{"formula": "alpha-trimagnesium diantimonide", "case": "interstitial Ba (Baᵢ), at the allowed chemical potentials that minimize its formation energy", "xc": "ML-r²SCAN+rVV10 with HSE06 band edges", "remark": "further charges may be stable", "formation energy with Fermi level in mid gap [eV]": 2.94}
{"formula": "BCl₂KO₃Zn₂", "sg": "R32", "case": "Al-for-Zn substitution (Al_Zn), at the allowed chemical potentials that minimize its formation energy", "xc": "ML-r²SCAN with HSE06 band edges", "remark": "further charges may be stable", "formation energy with Fermi level in mid gap [eV]": 0.31}
{"formula": "CuAl₂O₄ (copper(II) aluminate)", "sg": "Pnma", "case": "O vacancy (V_O), at the allowed chemical potentials that minimize its formation energy", "xc": "ML-r²SCAN with HSE06 band edges", "remark": "further charges may be stable", "formation energy with Fermi level in mid gap [eV]": 2.49}
{"formula": "La2OSeF2", "sg": "R-3m", "case": "Au on Se's site, in the growth that favours it most", "xc": "ML-r²SCAN with HSE06 band edges", "remark": "further charges may be stable", "formation energy with Fermi level in mid gap [eV]": 1.40}